Estimated by a model fitted to DFT

According to ML-predicted r²SCAN+rVV10, the cubic LuS(100)/tetragonal ZrO2(100) interface (remark: this method failed a lab check: work of separation) has a work of separation (WoS) of 1.37 J/m². At the ML-predicted r²SCAN+rVV10 level, the monoclinic CoGe(001)/α-Ti3SiC2(0001) interface shows a work of separation (WoS) of 4.24 J/m². At the ML-predicted r²SCAN+rVV10 level, the orthorhombic TlI(111)/rock-salt TmN(100) interface shows a work of separation (WoS) of 0.49 J/m². At the ML-predicted r²SCAN+rVV10 level, P63/mmc Ta2AlC(0001) on P42/n Hf3Ge(100) shows a work of separation (WoS) of 4.3 J/m². According to ML-predicted r²SCAN+rVV10, the cubic ZrRu(110)/cubic LaZn(111) interface has a work of separation (WoS) of 2.84 J/m². According to ML-predicted r²SCAN+rVV10, P-3m1 PtSe2(0001) on P-62m Pt2Ge(10-10) has a work of separation (WoS) of 1.36 J/m². According to ML-predicted r²SCAN+rVV10, the rhombohedral HgIn(01-12)/tetragonal K2PtCl4(001) interface (remark: this method failed a lab check: work of separation) has a work of separation (WoS) of 0.27 J/m². According to ML-predicted r²SCAN+rVV10, the α-Ti3AlC2(0001)/tetragonal Fe2B(101) interface has a work of separation (WoS) of 4.9 J/m². According to ML-predicted r²SCAN+rVV10, the cubic Ag3PO4(110)/tetragonal K2PdCl4(201) interface has a work of separation (WoS) of 0.46 J/m². At the ML-predicted r²SCAN+rVV10 level, the sulvanite-type Cu3TaTe4(100)/tetragonal Cu2ZnSiTe4(001) interface shows a work of separation (WoS) of 0.82 J/m². According to ML-predicted r²SCAN+rVV10, the hexagonal C(0001)/monoclinic HfSe3(001) interface (remark: this method failed a lab check: work of separation) has a work of separation (WoS) of 0.26 J/m². According to ML-predicted r²SCAN+rVV10, the hexagonal TiB2(0001)/cubic LaB6(111) interface has a work of separation (WoS) of 4.32 J/m².